Compound  Theory  Remark  Schottky barrier height for electrons [eV]
TaB2(0001) [P6/mmm]/SiC(110) [F-43m] interface  ML-r2SCAN+rVV10 with HSE06 band edges  this method failed a lab check  0.41
P4132 Nb3Al2C(110) on P63mc GaN(11-20)  ML-r2SCAN+rVV10 with HSE06 band edges  this method failed a lab check  0.89
Rh2P(111) [Fm-3m]/SrGa2Te4(010) [Cccm] interface  ML-r2SCAN+rVV10 with HSE06 band edges  this method failed a lab check  0.01
TiIr3(110) [Pm-3m]/MgV2O6(001) [C2/m] interface  ML-r2SCAN+rVV10 with HSE06 band edges  this method failed a lab check  0.67